Values estimated by a neural network for materials that may not exist (not simulated directly):

Within ML-r2SCAN, Y9Al (Cmmm) is found to have a modulus of rigidity of 25.7 GPa.

Within ML-r2SCAN+rVV10, the (10-11) surface of CsCeSe2 (R-3m) is found to have a surface energy per unit area of 0.56 J m⁻².

Within ML-r2SCAN, K3RbCs2F6 (C2/m, #12) is found to have an average electron effective mass of 0.49 m0.

A neutral Y vacancy in Y2Ho2AlSi4Ru7 (P1) (Y-rich) was studied in ML-r2SCAN, where its E_f equals 4.49 eV.

TaAl3 on BAs(001) was studied in ML-r2SCAN, where its areal energy density of the interface equals 1.36 J m⁻².

P42/nmc HfO2 (101) contacted by Fddd TiGe2 (010), lattice match 2 was studied in ML-r2SCAN+rVV10 with HSE06 band edges (remark: this method failed a lab check), where its barrier height Φ_Bn equals 2.14 eV.

Within ML-r2SCAN, Bi3Ag4GaIn4La4 (R-3, #148) is found to have an estimated energy gap of 0.00 eV.

Cu on Zn's site in Zn2SnO4 (Cmmm) (in the growth that favours it most) was studied in ML-r2SCAN with HSE06 band edges (remark: further charges may be stable), where its formation energy for E_F in the middle of the band gap equals 0.32 eV.

Bi4CuLa2 (P-4m2, #115) was studied in ML-HSE06, where its estimated energy gap equals 0.00 eV.

TiP3O6 (P-62c, #190) was studied in ML-r2SCAN+rVV10, where its estimated energy gap equals 0.27 eV.

ScO4N (I4, #79) was studied in ML-r2SCAN+rVV10, where its average electron effective mass equals 5.2 m0.

the Ta-terminated TaN (10−12) (tungsten carbide type)/Ba (110) interface was studied in ML-r2SCAN+rVV10 (remark: this method failed a lab check), where its W_sep equals 1.96 J m⁻².

Within ML-r2SCAN, a-Sr0.51Si0.49OxNy (N/(N+O) = 0.12) (remark: a learned potential made the glass) is found to have a formation energy per atom of -2.92 eV atom⁻¹.

Within ML-r2SCAN, SnPt7Si2 (I4/mmm, #139) is found to have an ω_p of 4.60 eV.

HfZr2Cu6As5Pt4 (Pm, #6) was studied in ML-r2SCAN, where its modulus of rigidity equals 48.4 GPa.

a KTaO3/BaxPb1−xSnO3 (x = 0.5) heterostructure, strained to SrZr0.5Hf0.5O3 (001) was studied in an ML model of a dielectric-dependent hybrid+SOC (remark: this method failed a lab check), where its band offset VBM(KTaO3) − VBM(Ba0.5Pb0.5SnO3) equals 0.08 eV.

Within ML-r2SCAN, BaYO(BO3) (Pnma) is found to have an estimated energy gap of 4.68 eV.

Within ML-r2SCAN+rVV10, Sn3TiSb5 (P-1, #2) is found to have a ΔH_f of -0.08 eV atom⁻¹.

Within ML-r2SCAN, YPt2 in contact with AlGaN2 (10-10) is found to have an areal energy density of the interface of 0.95 J m⁻².

Within ML-r2SCAN+rVV10 with HSE06 band edges, S on Cs's site in CsGeNbS5 (P-1) (remark: further charges may be stable) is found to have a (0/+1) CTL above the VBM of 0.84 eV.

Within ML-r2SCAN, AlBe2CuS4 (I-4, #82) is found to have an incompressibility of 95 GPa.

Sr3SiTeS4 (I4/mcm, #140) was studied in ML-r2SCAN, where its high-frequency dielectric constant ε_∞ (r2SCAN) equals 5.27.

PtSn in contact with AlGaN2 (000-1) was studied in ML-r2SCAN with HSE06 band edges (remark: this method failed a lab check), where its barrier height Φ_Bn equals 2.59 eV.

amorphous Si50Ge39Hf11 oxide was studied in ML-r2SCAN (remark: a learned potential made the glass), where its ε_s equals 5.37.